Machine-learning estimates for real and hypothetical materials (not simulated directly):

With ML-r²SCAN+rVV10 with HSE06 band edges, we obtain for monolayer MoSSe (Se side down) in contact with Pb(111) (remark: this method failed a lab check) an n-type barrier height of 0.60 eV.